Estimates, from a fitted model

For each compound: ML-estimated bulk modulus [GPa]; ML-estimated temperature of fusion [K]; ML-estimated Debye temperature [kelvins]; ML-estimated atomic volume Ω [Å³ per atom]; ML-estimated shear modulus [GPa]
Mn2Nd2O7 = 180 2000 521 11.61 90
Ba$_3$Bi$_2$ (P$\bar{3}$m1) = 27 1500 137 44.5 14
TbGaCo2 (Pmma) = 100 1500 300 16.40 48
Ge$_2$InKO$_6$ = 78 1600 404 13.99 41
F$_3$LiZn = 79 1000 464 10.26 39
O$_9$S$_3$Yb$_2$ = 32 960 279 14.66 20
InIrY$_4$ (F$\bar{4}$3m) = 72 1400 231 26.4 33
Al$_3$ErS$_6$ (P2$_1$/m) = 62 1500 350 20.4 31
Sn2TeSe = 39 970 181 29.3 17
Mg$_3$O$_8$Ta$_2$ = 140 2000 488 11.20 76
Cs$_2$I$_6$MoO$_{18}$ = 26 720 205 16.83 15
O$_8$PTbV$_2$ = 120 1700 477 12.27 53
Br$_3$GaO$_9$ = 26 560 262 14.77 18
S$_9$Sc$_8$Ta$_4$ = 120 2100 359 17.88 60
AuS = 35 860 143 21.0 14
S$_3$Sb$_2$TbTe$_3$Tm = 43 1300 198 27.2 22
GdO$_2$ = 160 2400 402 13.23 65
TaAl2PO8 = 100 1700 504 13.24 54
ErVCu4 = 120 1300 292 14.74 47
BeSe$_4$Y$_2$ = 61 1700 249 24.7 26
AlGeO$_4$Rb = 51 1500 368 16.06 29
Rh$_{0.06}$Ir$_{0.94}$ = 350 2600 412 14.10 210
Cu2SiNi2P2O11 = 120 1500 527 10.57 56
Ba$_{0.96}$Ca$_{0.04}$ = 10 950 112 62.2 5.5